Within ML-HSE, Ca2K3H7 [P-1, triclinic] is found to have an estimated band gap of 4.46 eV.
SnMn(PO4)2 [P21/m] was studied in ML-r2SCAN+U, where its shear modulus equals 38.0 GPa.
Within ML-r2SCAN with HSE06 band edges, V2Ga5 on AlSb(001) (remark: this method failed a lab check) is found to have an electron barrier of 1.02 eV.
Within ML-r2SCAN+rVV10 with HSE06 band edges, Fm-3m YSe(100) on P21/c HfO2(10-1) (remark: this method failed a lab check) is found to have an electron barrier of 0.89 eV.